Estimated by a model fitted to DFT

Task: estimate the estimated r2SCAN+rVV10 result for zinc gallate (110) on an AlInAs2(112) [zincblende (110)] substrate.
Answer: interfacial work of separation 1.4 J m⁻²

Task: estimate the estimated r2SCAN+rVV10 result for chromium monoboride (010) on a magnesium sulfide (100) substrate (remark: this method failed a lab check: work of separation).
Answer: interfacial work of separation 1.44 J m⁻²